Surrogate-model predictions

Task: estimate the estimated HSE06 result for the first-neighbour pair formed by an empty Hf lattice site and Ba on the Hf sublattice in monoclinic HfO2 (remark: shallow levels aren't counted).
Answer: -2/-4 thermodynamic level (from VBM) 2.4 eV

Q: What does estimated HSE06 give for C substituting for O adjacent to the Fe_Al substitutional defect in α-Al2O3 (remark: shallow levels aren't counted)?
A: The -2/-3 ionization level above the VBM is 5.89 eV.

Task: estimate the surrogate HSE06 result for a nearest-neighbor pair of a Li_i interstitial and a Ga_O substitution in low quartz (SiO2) (remark: shallow levels aren't counted).
Answer: transition level for 0/-2 relative to the VBM 7.27 eV